These calculated values have been blurred a little, so none is exact

approximate hybrid DFT (HSE06) run on zinc-blende GaAs (F-43m), S on As's site next to Te on As's site (remark: the host may rearrange around S_As–Te_As(0)) finished: binding energy (positive if they attract) (between neutral defects) = -0.08 eV
approximate hybrid DFT (HSE06) run on diamond-cubic Ge (Fd3̄m, cubic), Ga–F complex (Ga_{Ge}–Fᵢ) finished: binding energy (positive if they attract) (Fermi level at mid-gap) = 0.32 eV
approximate hybrid DFT (HSE06) run on wurtzite GaN, Ca–vacancy complex (CaGa–VN) finished: binding energy (positive if they attract) (Fermi level at mid-gap) = 1.26 eV
approximate hybrid DFT (HSE06) run on diamond cubic Si (Fd-3m), Te on Si's site next to Te on Si's site finished: binding energy (positive if they attract) (Te_Si(0) + Te_Si(+1) → Te_Si–Te_Si(+1)) = 1.36 eV
approximate hybrid DFT (HSE06) run on baddeleyite-type HfO₂, Lu–Sr complex (LuHf–SrHf) (remark: the host may rearrange around Lu_Hf–Sr_Hf(-1); the host may rearrange around Sr_Hf(0)) finished: binding energy (positive if they attract) (Lu_Hf(-1) + Sr_Hf(0) → Lu_Hf–Sr_Hf(-1)) = 0.49 eV
approximate hybrid DFT (HSE06) run on β-Ga₂O₃ (C2/m, monoclinic), Ge–Hf complex (GeGa–HfGa) finished: binding energy (positive if they attract) (between neutral defects) = 0.12 eV
approximate hybrid DFT (HSE06) run on α-Al₂O₃, Si–Ti complex (SiAl–TiAl) finished: binding energy (positive if they attract) (Si_Al(+1) + Ti_Al(-1) → Si_Al–Ti_Al(0)) = 0.68 eV
approximate hybrid DFT (HSE06) run on 4H-SiC, Be–S complex (BeSi–SC) finished: binding energy (positive if they attract) (between neutral defects) = 7.05 eV
approximate hybrid DFT (HSE06) run on wurtzite ZnO, Li–S complex (LiZn–SO) (remark: Li_Zn–S_O(+5) can rearrange into a lower defect; Li_Zn–S_O(+5) may not be converged; a level of Li_Zn(0) may be missing; Li_Zn probably holds its hole too weakly here; the host may rearrange around S_O(+2)) finished: binding energy (positive if they attract) (Li_Zn(0) + S_O(+2) + 3 h⁺ → Li_Zn–S_O(+5)) = 3.71 eV